Surrogate-model predictions

Q: What does ML-HSE06 give for P on O's site next to interstitial K in orthorhombic Si2N2O (remark: shallow levels aren't counted)?
A: The +1/0 thermodynamic level below the CBM is 4.86 eV.

Task: estimate the surrogate HSE06 result for the 1NN complex of the Ta_Zr substitutional defect with S occupying one O site in monoclinic ZrO2 (remark: shallow levels aren't counted).
Answer: E_C − ε(+5/+3) 3.95 eV

Task: estimate the ML-estimated HSE06 result for a complex of Ti on the Ge sublattice and a vacant Ge site at nearest-neighbour separation in germanium (remark: shallow levels aren't counted).
Answer: depth of the -1/-2 level below the CBM 0.45 eV

Q: What does ML-predicted HSE06 give for N on the O sublattice as a nearest neighbour of interstitial F in wurtzite ZnO (remark: shallow levels aren't counted)?
A: The +1/0 level below the conduction band minimum is 1.28 eV.

Q: What does ML-HSE06 give for the Mo_Sn-V_Sn complex in rutile SnO2 (remark: shallow levels aren't counted)?
A: The energy of the -1/-2 transition below the conduction band bottom is 0.94 eV.

Task: estimate the ML-predicted HSE06 result for the C_O-N_i pair in α-Al2O3 (remark: shallow levels aren't counted).
Answer: E_C − ε(+1/0) 4.18 eV

Task: estimate the ML-HSE06 result for interstitial Cr next to interstitial H in zinc-blende InP (remark: shallow levels aren't counted).
Answer: +1/0 transition level relative to the CBM (downward) 0.07 eV

Task: estimate the surrogate HSE06 result for Al on the Ti site paired with substitutional W on the Ti sublattice in rutile TiO2 (remark: shallow levels aren't counted).
Answer: distance of the +3/+1 level below the conduction band 3.13 eV

Task: estimate the ML-HSE06 result for a nearest-neighbor pair of an O_C substitution and Cl substituting for C in 4H-SiC (remark: shallow levels aren't counted).
Answer: charge transition level (+5/+3) below the conduction band minimum 2.65 eV

Task: estimate the estimated HSE06 result for the Te_O substitutional defect next to a single Si atom replacing Zr in HfZrO4 (Pc) (an ordered alloy) (remark: shallow levels aren't counted).
Answer: charge transition level (0/-2) below the conduction band minimum 0.37 eV

Q: What does estimated HSE06 give for the C_As-Ta_Al complex in zinc-blende AlAs (F-43m) (remark: shallow levels aren't counted)?
A: The distance of the +1/0 level below the conduction band is 0.8 eV.

Task: estimate the estimated HSE06 result for Cu on Zr's site next to La on Zr's site in zircon, ZrSiO4 (remark: shallow levels aren't counted).
Answer: -3/-4 thermodynamic level below the CBM 2.62 eV

Q: What does estimated DFT-HSE06 give for an interstitial vanadium atom next to an interstitial H atom in monoclinic hafnium oxide (P2_1/c) (remark: shallow levels aren't counted)?
A: The (+3/+2) triple donor level below the conduction band is 2.8 eV.

Q: What does ML-HSE06 give for As on Si's site next to Ga on O's site in α-quartz SiO2 (remark: shallow levels aren't counted)?
A: The +4/+3 thermodynamic level below the CBM is 7.33 eV.

Task: estimate the ML-HSE06 result for interstitial Co next to interstitial Fe in MgO (Fm-3m) (remark: shallow levels aren't counted).
Answer: +2/+1 level below the conduction band minimum 2.26 eV

Task: estimate the estimated HSE06 result for a complex of Ga replacing an As atom and a Mn_i interstitial in zinc-blende GaAs (F-43m) (remark: shallow levels aren't counted).
Answer: ε(0/-1) measured down from the conduction band edge 0.41 eV

Task: estimate the ML-estimated HSE06 result for B substituting for Sr next to Mn at a Sr site in tetragonal SrTiO3 (I4/mcm) (remark: shallow levels aren't counted).
Answer: transition level below conduction band (+1/0) 0.57 eV

Q: What does ML-estimated HSE06 give for Mo at a La site beside Li substituting for Al in rhombohedral LaAlO3 (remark: shallow levels aren't counted)?
A: The +2/+1 transition level relative to the CBM (downward) is 4.83 eV.

Task: estimate the ML-estimated HSE06 result for the first-neighbour pair formed by N substituting for Si and one Na atom in an interstitial position in diamond cubic Si (Fd-3m) (remark: shallow levels aren't counted).
Answer: +1/0 thermodynamic level below the CBM 1.07 eV

Q: What does ML-HSE06 give for interstitial Cu next to interstitial H in wurtzite BeO (remark: shallow levels aren't counted)?
A: The energy of the 0/-2 transition below the conduction band bottom is 1.3 eV.

Q: What does ML-predicted HSE06 give for a single N atom replacing O as a nearest neighbour of Ba occupying one Ga site in β-Ga2O3 (remark: shallow levels aren't counted)?
A: The CBM-referenced depth of ε(+3/+2) is 2.84 eV.

Task: estimate the estimated HSE06 result for Ga at an interstitial site immediately neighbouring a single Hf atom replacing Ga in α-GaN (remark: shallow levels aren't counted).
Answer: transition level below conduction band (+2/0) 0.37 eV

Task: estimate the ML-predicted HSE06 result for an Al_Ca substitution next to a Co atom at an interstitial site in fluorite CaF2 (remark: shallow levels aren't counted).
Answer: +3/+2 transition level relative to the CBM (downward) 6.06 eV

Task: estimate the ML-HSE06 result for a nearest-neighbor pair of a Zr_Al substitution and tantalum substituting for aluminum in w-AlN (remark: shallow levels aren't counted).
Answer: charge transition level (-1/-2) below the conduction band minimum 0.01 eV

Q: What does ML-HSE06 give for the nearest-neighbour configuration of the Cl_O substitutional defect and Cl at an interstitial site in hafnon, HfSiO4 (remark: shallow levels aren't counted)?
A: The depth of the +3/+2 level below the CBM is 7.17 eV.

Task: estimate the ML-HSE06 result for substitutional P on the Si sublattice next to Ru at a Ge site in zinc-blende SiGe (F-43m) (an ordered alloy) (remark: shallow levels aren't counted).
Answer: charge transition level (+1/0) below the conduction band minimum 0.35 eV

Task: estimate the ML-predicted HSE06 result for the nearest-neighbour configuration of Zn at a site normally held by B and Ga on the B sublattice in cubic BN (remark: shallow levels aren't counted).
Answer: +1/0 thermodynamic level below the CBM 5.58 eV